These calculated values have been blurred a little, so none is exact

We ran approximate HSE06 on the (F<sub>O</sub> + N<sub>i</sub>) complex in baddeleyite-type HfO<sub>2</sub> (remark: F_O–N_i can rearrange into a lower defect; N_i can rearrange into a lower defect) and found that its association energy (positive means attraction) for Fermi level in the middle of the gap is 0.32 eV.
We ran approximate HSE06 on the (Au<sub>Si</sub> + Se<sub>Si</sub>) complex in Si-I and found that its association energy (positive means attraction) for (Au<sub>Si</sub>–Se<sub>Si</sub>)<sup>+</sup> from Au<sub>Si</sub><sup>0</sup> + Se<sub>Si</sub><sup>+</sup> is 1.57 eV.